Estimated by a model fitted to DFT

Formula	Space group	System	Functional	Result
monoclinic HfO2	P21/c	Li interstitial beside substitutional P on the Hf sublattice	ML-estimated HSE06	binding energy (Fermi level at the host's own trapped hole's level) 0.53 eV
4H-SiC	-	B_Si-Fe_C complex	ML-estimated HSE06	binding energy evaluated at the valence band's top 2.41 eV